Compound & Space group & System & Functional & Remark & Result \\
\hline
UPt$_7$Cd$_2$ & #12 & - & ML-r2SCAN & - & ΔH$_f$ -0.55 eV atom⁻¹ \\
Sc3Cu4In & Pmma & - & ML-r2SCAN & - & B$_0$ 99 GPa \\
interface of BaSnO$_3$ with KTaO$_3$, (001) orientation, at the in-plane lattice constant of KTa$_{0.5}$Nb$_{0.5}$O$_3$ & - & - & an ML model of a dielectric-dependent hybrid + spin-orbit coupling & this method failed a lab check & VBO (first layer relative to the second layer) -0.31 eV \\
orthorhombic Gd$_3$NbO$_7$(111)/cubic GaSb(110) stack & - & - & ML-r²SCAN+rVV10 & this method failed a lab check & ideal work of separation (W$_{sep}$) 0.90 J/m^2 \\
Mg$_3$MoO$_6$ & #148 & - & ML-r2SCAN & - & static ε$_r$ 25.0 \\
Pt3Sc on amorphous Al2O3 & - & - & ML-r2SCAN & a learned potential made the glass & unrelaxed work of separation 1.95 J/m^2 \\
amorphous Si66P23K11 oxide & - & - & ML-r²SCAN+rVV10 & a learned potential made the glass & per-atom formation energy -2.77 eV atom⁻¹ \\
W(110) on V-ended VB2(0001) (aluminium diboride structure) & - & - & ML-r²SCAN+rVV10 & this method failed a lab check & separation work 6.18 J/m^2 \\
InAlAs$_2$(001)/PtTe interface & - & - & ML-r2SCAN & - & interface energy E$_{int}$ 0.55 J/m^2 \\
413 MAX phase AlTi$_4$N$_3$(0001) contact to rock-salt LiI(110) & - & - & ML-r²SCAN+rVV10 with HSE06 band edges & this method failed a lab check & electron injection barrier 1.11 eV \\
Au2Ga on AlN(10-10) & - & - & ML-r²SCAN with HSE06 band edges & this method failed a lab check & electron injection barrier 2.72 eV \\
Ag$_3$BrCl$_2$ & #9 & - & ML-r²SCAN+rVV10 & - & effective mass of holes 1.87 m_e \\
La$_3$Cu$_3$P$_4$(321) surface & #220 & - & ML-r2SCAN & - & E$_{vac}$ − E$_{VBM}$ 3.60 eV \\
Cs$_3$K$_3$Sc$_4$Al$_2$C$_{12}$N$_{24}$ & #2 & neutral K vacancy (V$_{\mathrm{K}}$), K-rich limit & ML-r2SCAN & - & E$_f$ 3.94 eV \\
amorphous Lu$_{0.54}$Hf$_{0.46}$O$_{0.742}$N$_{0.658}$ & - & - & ML-r²SCAN+rVV10 & a learned potential made the glass & dens. 9.80 g/cm^3 \\
Zr4SiC2 & Cmcm & (130) surface & ML-r2SCAN & - & work function φ 3.80 eV \\
Cs$_3$Li$_9$YBiSb$_4$ & #2 & - & ML-r2SCAN & - & ΔH$_f$ -0.75 eV atom⁻¹ \\
monoclinic C12H14AgN7O3 & C2/c & - & ML-r²SCAN+rVV10 & - & estimated E$_{gap}$ 2.43 eV \\
Hg4GeTe5 & P21 & - & ML-r²SCAN+rVV10 and HSE06 & - & electronic dielectric constant 12.3 \\
As$_2$ScMgSiP & #156 & - & ML-HSE06 & - & estimated E$_{gap}$ 0.06 eV \\
amorphous Mg87Si13 & - & - & ML-r2SCAN & a learned potential made the glass; the modulus is about 15% above a fully relaxed glass's & tensile modulus 44.6 GPa \\
BaCa$_2$Cu & #63 & - & ML-r2SCAN & - & ΔH$_f$ 0.00 eV atom⁻¹ \\
SrCaSn(101) surface & #62 & from the bulk band edges & ML-r2SCAN & - & E$_{vac}$ − E$_{VBM}$ 3.04 eV \\
ScAl$_3$O$_6$ & #2 & substitutional Zn on the Sc site (Zn$_{\mathrm{Sc}}$) & ML-HSE06 & further charges may be stable & (0/+) charge transition level above the VBM 0.22 eV \\